Learned estimates of DFT results (not first-principles results).

- Cs3NaAg2Sb2 (Cmcm): ML-r²SCAN+rVV10 (remark: without LO-TO splitting) highest zone-center phonon frequency 209 cm⁻¹
- AsPS3 (P2/m): ML-r²SCAN+rVV10 (remark: without LO-TO splitting) highest zone-center phonon frequency 589 cm⁻¹
- K6Si2O7 (P21/c), Br_{O} defect, at the defect's most favorable μ limit: ML-r²SCAN with HSE06 band edges (remark: further charges may be stable) formation energy with Fermi level in mid gap 1.80 eV
- ML Bi2Te3 contacted by W(110): ML-r²SCAN+rVV10 with HSE06 band edges (remark: this method failed a lab check) electron barrier -0.61 eV
- GaN–a-Si0.8In0.2O1.9 interface: ML-r²SCAN with hybrid band edges (remark: a learned potential made the glass; this method failed a lab check) electron barrier 1.69 eV
- Ba3Te2S (P3m1): ML-r²SCAN+rVV10 mean linear thermal expansion at 300 K 13.0 ppm/K
- Ti47VGe47B (Pm): ML-r2SCAN bulk modulus 132 GPa
- amorphous Sb52Al42Ti6 oxynitride with 36% N: ML-HSE06 (remark: a learned potential made the glass) predicted gap with tail states 2.84 eV
- PaO3 (Pm-3m), (111)-oriented surface: an ML model of the study of adsorption in HSE06 (starting from r²SCAN's structures) adsorption energy of O by HSE06 3.14 eV
- AlGeP (P3m1), C_{P} defect: ML-r²SCAN with HSE06 band edges (remark: further charges may be stable) transition level above valence band (0/-1) 0.05 eV
- I4/mmm KrF2(112) on R-3m RbErS2(0001): ML-r²SCAN+rVV10 with HSE06 band edges (remark: 4f levels left out) valence offset (film less substrate) -3.37 eV
- rhombohedral YOF(0001)/monoclinic SrSiO3(100) interface, coincidence cell 3: ML-r²SCAN+rVV10 with HSE06 band edges valence offset (film less substrate) 0.03 eV
- Zn0.875Mg0.125O–GaN heterointerface on a (10−10) Al0.1875Ga0.8125N substrate: ML-HSE06 + SOC (remark: this method failed a lab check) electron barrier from the first layer into the second 0.20 eV
- interface between YB12 and InAlAs2(001): ML-r²SCAN with HSE06 band edges (remark: this method failed a lab check) electron barrier 0.42 eV
- tetragonal ZnF2(100)/cubic CrN(100) interface: ML-r²SCAN+rVV10 with HSE06 band edges valence offset (film less substrate) -4.29 eV
- AlScInS3 (Cmcm): ML-r2SCAN hole mass 0.78 m_e